ML estimates for known or invented materials.

crystal; symmetry; system; functional; remark; result
non-crystalline AsSe (atomic ratio As:Se = 28:72); -; -; ML-r2SCAN+D3; a learned potential made the glass; formation energy 0.01 eV/atom
ScNi2(100) (Fd-3m) on top of MgSe(100) (Fm-3m); -; -; ML-r2SCAN+rVV10; this method failed a lab check; work of separation 1.52 J/m²
Pd; -; dilute solid solution of silver; ML-r2SCAN; -; heat of solution from its element -0.01 eV
LiSr2SiB3O9; P6_3/m; vacancy on the O sublattice; ML-r2SCAN with HSE06 band edges; further charges may be stable; transition level above valence band (+1/0) 3.53 eV
Ca2Ga(CN2)2N; P3; Al on C's site; ML-r2SCAN with HSE06 band edges; further charges may be stable; transition level above valence band (0/-1) 1.02 eV
C2/m As2Te3(201) on P-3m1 HgBr2(0001); -; -; ML-r2SCAN+rVV10 with HSE06 band edges; -; valence offset (film less substrate) 2.26 eV
Mg6ZnCd2Se3S6; Cmc2_1; -; ML-r2SCAN, quasi-harmonic to first order; -; mean linear thermal expansion at 300 K by r2SCAN 5.1 10⁻⁶/K
non-crystalline Mg30.4Si16.4O33.6N19.7; -; -; ML-r2SCAN; a learned potential made the glass; estimated gap with tail states 2.87 eV
C8H6BCl2N; P-1; -; ML-r2SCAN+rVV10; -; energy of formation -0.19 eV per atom
P212121 Ag2GeO3(010) on I-42d CdSnP2(110); -; -; ML-r2SCAN+rVV10 with HSE06 band edges; -; valence offset (film less substrate) -0.51 eV
HgZn5Se3S3; I4/m; -; ML-r2SCAN; -; energy of formation -0.73 eV per atom
Nb(110)/LiF(110) (rock salt structure) interface; -; -; ML-r2SCAN+rVV10 with HSE06 band edges; -; electron barrier 4.94 eV
Cs2AgU2O7; Cmcm; -; ML-HSE06; -; estimated band gap 2.94 eV
amorphous Sb28As16S42Se14; -; -; ML-r2SCAN+D3; a learned potential made the glass; estimated gap without tail states 1.72 eV
Ba2NiCrO6; Fm-3m; -; ML-PBEsol+U; -; static permittivity 38.5
non-crystalline Mg29.6Y19O38N13.4; -; -; ML-r2SCAN+rVV10; a learned potential made the glass; formation energy -2.64 eV/atom
Ba2SiZrO6; Fm-3m; -; ML-r2SCAN; -; estimated band gap 4.05 eV
Zr5Ge3(10-10) (P6_3/mcm)/PbBrF(001) (P4/nmm) stack; -; -; ML-r2SCAN+rVV10 with HSE06 band edges; this method failed a lab check; electron barrier 0.40 eV
Re2P5; P-1; vacancy on the Re sublattice; ML-HSE06; further charges may be stable; transition level above valence band (0/-1) 0.58 eV
Ti6O2N; P42/mnm; neutral N vacancy, N-rich; ML-r2SCAN; -; defect formation energy 4.21 eV
Zn5In4As4Te5; Imm2; (010) surface plane; ML-r2SCAN+rVV10; -; ionization potential 5.22 eV
GaAs; F-43m; S atom occupying an As lattice site; ML-DD-RSH-CAM; further charges may be stable; transition level above valence band (+1/0) 1.49 eV
Ca2SiO4; R-3; (31-42) surface plane; ML-r2SCAN; -; ionization potential 4.70 eV
amorphous Zr81Hf19 oxide; -; -; ML-r2SCAN with HSE06's shift; "a learned potential made the glass; this method failed a lab check"; estimated Tauc gap 5.09 eV